Estimated by a model fitted to DFT

| compound | functional | remark | interfacial work of separation [J/m2] |
|---|---|---|---|
| Ca2GeO4(010) with a VH2(111) overlayer | ML-predicted r²SCAN+rVV10 | this method failed a lab check: work of separation | 0.78 |
| PtAl(100) with an AcH2(111) overlayer | ML-predicted r²SCAN+rVV10 | - | 2.09 |
| F-43m BeS(110) on Fm-3m Xe(110) | ML-predicted r²SCAN+rVV10 | - | 0.14 |
| hexagonal Co(10-11) with a V8N(110) overlayer | ML-predicted r²SCAN+rVV10 | - | 4.61 |